Machine-learning estimates, not calculations

Crystal, Symmetry, Case, Theory, Remark, Result
HfZrO4, Pc, "complex of the C interstitial and Ge on the Hf sublattice at nearest-neighbour separation, an ordered alloy", surrogate HSE06, -, charge-neutral pair binding energy 1.32 eV
rhombohedral LaAlO3, R-3c, B on La's site next to Zn on Al's site, ML-estimated HSE06, shallow levels aren't counted, transition level for 0/-1 relative to the VBM 0.95 eV
wurtzite AlN, -, B_Al-Cd_Al complex, ML-predicted HSE06, -, binding energy for E_F pinned at the valence band's top 0.25 eV
θ-Al2O3, C2/m, In on Al's site next to interstitial H, ML-estimated HSE06, shallow levels aren't counted, ε(+1/-1) − E_V 4.21 eV